strontium mercury telluride (Sr4HgTe5) (No. 166), (0001) face, from the bulk band edges by ML-r2SCAN+rVV10 => IP 5.40 eV
LaSc0.25Ga0.75O3/lanthanum aluminate heterojunction, coherently strained to (001)-oriented BiAl0.5Y0.5O3 by an ML model of a dielectric-dependent hybrid+SOC (remark: this method failed a lab check) => valence band offset (LaGa0.75Sc0.25O3 relative to LaAlO3) -0.11 eV
bismuth beryllium oxide (Bi2BeO4) (No. 70) by ML-r2SCANh => high-frequency dielectric constant ε_∞ 5.60
non-crystalline Zn31Ca19O50 by ML-r2SCAN+rVV10 (remark: a learned potential made the glass) => density ρ 4.44 g/cm3
Li3PO4(11-20) surface (No. 173), from the bulk band edges by ML-r2SCAN => IP 6.30 eV
CsZnMoCu6 (P2) by ML-r2SCAN+U => formation energy per atom 0.14 eV/atom
Al3SbBrF13 (No. 17) by ML-r2SCAN => formation energy per atom -3.22 eV/atom
Y8PtAs3Po4 (No. 166) by ML-r2SCAN => plasma frequency 2.08 eV
ruthenium iridium antimonide (RuIrSb6) (No. 156) by ML-r2SCAN+rVV10 => plasma frequency 2.13 eV
In2GeS(110) surface (No. 122) by ML-RPBE => E_ads(O) from RPBE 0.58 eV
RhSiTe3 (No. 148) by ML-r2SCAN+rVV10 => formation energy per atom -0.31 eV/atom
amorphous Ge54Si13Se33 by ML-r2SCAN+rVV10 (remark: a learned potential made the glass) => density ρ 4.58 g/cm3